Estimates from a network trained on simulations for real and hypothetical materials:

We ran ML-r2SCAN on Ba2AlAtO6 (space group Fm-3m) (remark: without LO-TO splitting) and found that its highest-frequency Γ mode without LO–TO splitting is 663 cm^-1. When KLuMg₆S₈ (space group #166) is calculated with ML-r2SCAN (remark: without LO-TO splitting), the highest-frequency Γ mode without LO–TO splitting is 404 cm^-1. We ran ML-r2SCAN on Hf₂IrRh (space group #5) (remark: without LO-TO splitting) and found that its highest-frequency Γ mode without LO–TO splitting is 195 cm^-1. When Ba₂ZrVMoO₉ (space group #107) is calculated with ML-r2SCAN+U (remark: without LO-TO splitting), the highest-frequency Γ mode without LO–TO splitting is 845 cm^-1. We ran ML-r2SCAN on ReCr3O9 (space group P21/m) (remark: without LO-TO splitting) and found that its highest-frequency Γ mode without LO–TO splitting is 865 cm^-1. We ran ML-HSE06 on Al₆Ni₅Pd₉O₂₃ (space group #15) (remark: without LO-TO splitting) and found that its highest-frequency Γ mode without LO–TO splitting is 773 cm^-1. We ran ML-r2SCAN on Ta₂P₅ (space group #62) (remark: without LO-TO splitting) and found that its highest-frequency Γ mode without LO–TO splitting is 458 cm^-1. We ran ML-r2SCANh on Ac₃O₄At (space group #123) (remark: without LO-TO splitting) and found that its highest-frequency Γ mode without LO–TO splitting is 495 cm^-1. We ran ML-r2SCAN on Sr₃SnO₄ (space group #57) (remark: without LO-TO splitting) and found that its highest-frequency Γ mode without LO–TO splitting is 583 cm^-1. We ran ML-r2SCAN+U on Ba3Fe2Te3Se3O18 (space group P3m1) (remark: without LO-TO splitting) and found that its highest-frequency Γ mode without LO–TO splitting is 855 cm^-1. We ran ML-r2SCAN on CuBe2AlO4 (space group P-3m1) (remark: without LO-TO splitting) and found that its highest-frequency Γ mode without LO–TO splitting is 928 cm^-1. When Ba3ZnPoB4O12 (space group Imm2) is calculated with ML-r2SCAN0 (remark: without LO-TO splitting), the highest-frequency Γ mode without LO–TO splitting is 1416 cm^-1. We ran ML-r2SCAN+rVV10 on Cs₂HgBr₄ (space group #139) (remark: without LO-TO splitting) and found that its highest-frequency Γ mode without LO–TO splitting is 165 cm^-1. When monoclinic LaPO₄ is calculated with ML-r2SCAN (remark: without LO-TO splitting), the highest-frequency Γ mode without LO–TO splitting is 1105 cm^-1. When K₂Sm₃AgS₆ (space group #71) is calculated with ML-r2SCAN+rVV10 (remark: without LO-TO splitting), the highest-frequency Γ mode without LO–TO splitting is 297 cm^-1. We ran ML-r2SCAN on MoIr₇Rh₈ (space group #63) (remark: without LO-TO splitting) and found that its highest-frequency Γ mode without LO–TO splitting is 238 cm^-1. When AgZn₂AlSe₄ (space group #121) is calculated with ML-r2SCAN+rVV10 (remark: without LO-TO splitting), the highest-frequency Γ mode without LO–TO splitting is 364 cm^-1. When Mg₂SnSiTe₄ (space group #121) is calculated with ML-r2SCAN (remark: without LO-TO splitting), the highest-frequency Γ mode without LO–TO splitting is 326 cm^-1. We ran ML-HSE06 on Ca3U2O9 (space group R-3c) (remark: without LO-TO splitting) and found that its highest-frequency Γ mode without LO–TO splitting is 807 cm^-1. We ran ML-r2SCAN on K2CeNpN4 (space group P2/m) (remark: without LO-TO splitting) and found that its highest-frequency Γ mode without LO–TO splitting is 623 cm^-1. We ran ML-r2SCAN on CsZr₂(AsO₄)₃ (space group #167) (remark: without LO-TO splitting) and found that its highest-frequency Γ mode without LO–TO splitting is 1011 cm^-1. We ran ML-r2SCAN on KEu3F10 (space group Fm-3m) (remark: without LO-TO splitting) and found that its highest-frequency Γ mode without LO–TO splitting is 479 cm^-1. We ran ML-r2SCAN+U on Cr₃B₇O₁₃N (space group #219) (remark: without LO-TO splitting) and found that its highest-frequency Γ mode without LO–TO splitting is 1239 cm^-1. We ran ML-r2SCANh on Mg₂BeZn₂SnBi₂O₁₀ (space group #146) (remark: without LO-TO splitting) and found that its highest-frequency Γ mode without LO–TO splitting is 761 cm^-1. We ran ML-r2SCAN+rVV10 on Pb₂SnS₄ (space group #135) (remark: without LO-TO splitting) and found that its highest-frequency Γ mode without LO–TO splitting is 325 cm^-1. When Mg2Ti6O11N2 (space group Cm) is calculated with ML-r2SCANh (remark: without LO-TO splitting), the highest-frequency Γ mode without LO–TO splitting is 839 cm^-1. When CdCr₃O₇ (space group #62) is calculated with ML-r2SCAN+U (remark: without LO-TO splitting), the highest-frequency Γ mode without LO–TO splitting is 856 cm^-1. When Zn2GaGe3O8 (space group R-3) is calculated with ML-r2SCAN+U (remark: without LO-TO splitting), the highest-frequency Γ mode without LO–TO splitting is 762 cm^-1. We ran ML-r2SCAN+U on AcCrO₄ (space group #65) (remark: without LO-TO splitting) and found that its highest-frequency Γ mode without LO–TO splitting is 785 cm^-1. When ThHfN₂Te (space group #47) is calculated with ML-r2SCANh (remark: without LO-TO splitting), the highest-frequency Γ mode without LO–TO splitting is 688 cm^-1. We ran ML-r2SCAN+U on CuVF₆ (space group #2) (remark: without LO-TO splitting) and found that its highest-frequency Γ mode without LO–TO splitting is 656 cm^-1. When CdMn₃I₈ (space group #166) is calculated with ML-r2SCAN+U+rVV10 (remark: without LO-TO splitting), the highest-frequency Γ mode without LO–TO splitting is 180 cm^-1.